Machine-learning estimates, not calculations

ZrSiO4 (I41/amd), Ge migration by the interstitial mechanism, zircon-type, charge 0 / ML-predicted HSE / migration barrier 0.39 eV
AlAs (F-43m), Lu migration by the vacancy mechanism, zinc-blende, on Al's site, paired with a vacancy of Al, charge -3 / ML-predicted r²SCAN / migration barrier 2.15 eV
ZrO2 (P42/nmc), Mn migration by the interstitial mechanism, tetragonal, charge +2 / ML-r²SCAN / migration barrier 2.12 eV
3C-SiC (F-43m), migration of the In_{C}–V_{C} pair, charge state -2 / estimated r²SCAN / migration barrier 5.16 eV